Properties predicted by machine learning

With ML-r²SCAN with HSE06 band edges, we obtain for a fluorine atom occupying an oxygen lattice site in Ca4Nb2O9 (space group P2_1/c, No. 14) (optimal growth conditions for forming the defect) (remark: further charges may be stable) a defect formation energy at mid-gap of -0.9 eV. With ML-r²SCAN with HSE06 band edges, we obtain for a nitrogen atom occupying an oxygen lattice site in xenotime erbium(III) phosphate (optimal growth conditions for forming the defect) (remark: further charges may be stable) a defect formation energy at mid-gap of 1.1 eV. Calculations on a zinc atom occupying an actinium lattice site in AcMg3Sb3 (space group R-3, No. 148) with an ML model of the study of a defect (r²SCAN+rVV10, against HSE06's band edges) (remark: further charges may be stable) yield a ΔH_f of the defect at E_F = E_VBM + E_g/2 in its most favorable growth limit of 1.3 eV. With ML-r²SCAN with HSE06 band edges, we obtain for carbon in an interstitial position in Ti2Ir2BiAs (space group Pm, No. 6) (optimal growth conditions for forming the defect) (remark: further charges may be stable) a defect formation energy at mid-gap of 4.4 eV. With an ML model of the study of a defect (r²SCAN, against HSE06's band edges), we obtain for silver in an interstitial position in BaCaOsO6 (space group P312, No. 149) (remark: further charges may be stable) a ΔH_f of the defect at E_F = E_VBM + E_g/2 in its most favorable growth limit of 0.2 eV. With ML-r²SCAN with HSE06 band edges, we obtain for carbon in an interstitial position in Hg4Nb2O9 (space group P-3c1, No. 165) (optimal growth conditions for forming the defect) (remark: further charges may be stable) a defect formation energy at mid-gap of 1.5 eV. With ML-r²SCAN with HSE06 band edges, we obtain for a radium antisite on the magnesium site in Ra4Y2Mg2Zn2Si4O19 (space group P-1, No. 2) (optimal growth conditions for forming the defect) (remark: further charges may be stable) a defect formation energy at mid-gap of 2.3 eV. Calculations on a sulfur monovacancy in Nd4GaSbS9 (space group Aea2, No. 41) (optimal growth conditions for forming the defect) with ML-r²SCAN with HSE06 band edges (remark: further charges may be stable) yield a defect formation energy at mid-gap of 1.6 eV.